compound & symmetry & functional & estimated energy gap [eV] \\
\hline
Y$_2$CBr$_2$ & #166 & ML-HSE06+D3 & 1.51 \\
TaAg$_3$S$_4$ & #62 & ML-DFT-HSE06 & 2.57 \\
Na$_2$In$_2$B$_2$P$_4$O$_{18}$H$_2$ & #2 & ML-DFT-HSE06 & 6.33 \\
Sc$_4$CaMgO$_8$ & #160 & ML-DFT-HSE06 & 5.71 \\
Be$_2$Na$_2$Si$_3$O$_9$ & #62 & ML-DFT-HSE06 & 6.86 \\
CuSrSF & #129 & ML-DD-r2SCANH with spin-orbit coupling & 3.39 \\
CdBeSi$_{13}$Ge$_2$As$_{13}$ & #15 & ML-DFT-HSE06 & 0.75 \\
Mg4CaO5 & I4/m & ML-PBE0 & 6.91 \\